Estimates, from a fitted model

# ML-estimated band gap [electron volts]; ML-estimated elastic modulus [GPa]; ML-estimated volume per atom [Å³]
Li2.8Na0.2As | 1.86 69 16.53
Cs2BaCu2S4 | 1.42 37 27.4
Cs2ZnHf3Se8 | 1.64 42 29.5
Ba5In4Te4S6.3Se0.7 | 2.09 45 31.5
Te2Pd3O8 | 1.52 110 12.80
Sb2Se2.7Te0.3 (R-3m) | 0.57 51 27.4
KLaSnO4 | 4.46 140 15.32
GaAgGe3Se6.8S1.2 | 2.18 41 25.5
O6RbSbW | 3.33 140 15.06
Ba3Ta2Te9 (P21/c) | 0.70 35 33.7
AlGd4S9Sb | 2.32 76 22.2
Nd3Sc10Ag3Se12S9 | 1.49 74 23.1
Sn2YInO5 | 2.49 90 15.82
SrMgV2O7 (P21/c) | 2.95 100 13.23
Li1.6Na0.4O | 6.19 130 9.21
KSmSnSe4 | 1.88 31 30.6
Sr2ZnO2Cl1.8Br0.2 | 3.69 79 18.48
Gd4Zr(SO)4 | 2.28 130 17.65
Nb2WS8 | 1.24 47 22.7
RbSmCdS3 | 3.07 46 27.3
ZrCdP2 | 1.16 110 20.8
PbBiO2F | 2.76 60 17.16
Li5InSn2Hg2Se10 | 1.55 36 25.5
AgI0.85Cl0.15O3 | 3.30 30 16.08